These calculated values have been blurred a little, so none is exact

approximate HSE06 run on β-Ga2O3, extra H atom between lattice sites immediately neighbouring Ca on the Ga sublattice finished: binding energy (positive if they attract) (Fermi level at mid-gap) = 0.77 eV
approximate HSE06 run on monoclinic HfO2, C atom occupying an O site paired with a Nb atom occupying a Hf site finished: transition level for -2/-3 relative to the VBM = 5.41 eV
approximate r2SCAN run on GaSb (F-43m), P migration by the interstitial mechanism, zinc-blende, charge +1 finished: kinetic barrier to long-range diffusion (in all three dimensions) = 0.1 eV
approximate HSE06 run on silicon, nearest-neighbor pair of substitutional P on the Si sublattice and substitutional Ge on the Si sublattice finished: binding energy (positive if they attract) (Fermi level at mid-gap) = 0.13 eV
approximate HSE06 run on 2H-WS2 (P63/mmc), substitutional C on the S site in the first coordination shell of Re occupying one W site (remark: at or just beyond a band edge in HSE06) finished: thermodynamic +1/0 level above the valence band = -0.07 eV
approximate HSE06 run on cubic diamond (C), complex of a nitrogen atom occupying a carbon site and silicon in place of one carbon atom finished: binding energy of the -1 complex = 1.4 eV
approximate HSE06 run on bixbyite In2O3, C at a site normally held by O in the first coordination shell of Si on the In sublattice (remark: C_O–Si_In(+5) has rearranged away from the named sites; C_O–Si_In(+5) may not be converged; C_O–Si_In(+4) has rearranged away from the named sites) finished: ε(+5/+4) measured down from the conduction band edge = 0.59 eV
approximate HSE06 run on beta-Si3N4 (P63/m), complex of carbon replacing a silicon atom and a missing silicon atom (remark: C_Si–v_Si(+2) can rearrange into a lower defect; the host may rearrange around C_Si–v_Si(+2); C_Si–v_Si(+1) can rearrange into a lower defect; the host may rearrange around C_Si–v_Si(+1); C_Si–v_Si can rearrange into a lower defect) finished: ε(+2/+1) − E_V = 0.06 eV